Every entry in this file is a machine-learned estimate of what the listed functional would return, not a calculated or measured result. Some random noise has been added.

The ML-DFT (r2SCAN) bulk-to-interface transfer energy (dopant energy at the best interface site minus that in the semiconductor) for Sb occupying one Si site at the CuAl/Si(111) interface (remark: an idealized interface) is -0.7 eV.
Property: segregation energy; system: an interstitial Ni atom at the interface that Ge(110) forms with Ir2Si (Co2Si type) (remark: an idealized interface); ML-DFT (r2SCAN) value: -1.7 eV.
Modelling an extra Sc atom between lattice sites at the buried interface of Na (bcc)-covered Si(001) (remark: an idealized interface) with ML-DFT (r2SCAN), one finds that the segregation energy (negative when the best interface site is more stable than a site inside the semiconductor) is about -1.4 eV.
Using ML-DFT (r2SCAN), we find that the segregation energy (best interface site versus semiconductor bulk, negative values favour pile-up) for interstitial Fe located at the Ge(111)/TaNi2 boundary (remark: an idealized interface) is -2.1 eV.
Property: segregation energy (best interface site versus semiconductor bulk, negative values favour pile-up); system: the NbPd3/Ge(001) interface with Li at an interstitial site (remark: an idealized interface); ML-DFT (r2SCAN) value: -0.9 eV.
